These calculated values have been blurred a little, so none is exact

compound & space group & case & functional & remark & Fermi-level-dependent binding energy at the host's own trapped hole's level [eV] \\
\hline
HfZrO4 & Pc & O monovacancy adjacent to the Mg-on-Hf substitution, an ordered alloy & approximate HSE06 & the host may rearrange around Mg_Hf–v_O(+2); a lower state of Mg_Hf–v_O(+2) may be missing; the host may rearrange around Mg_Hf(+1); a lower state of Mg_Hf(+1) may be missing & 1.1 \\